Values estimated by a neural network for materials that may not exist.

crystal; symmetry; functional; bulk modulus [GPa]
Ag3Sb; P4_2/n; ML-r2SCAN+rVV10; 81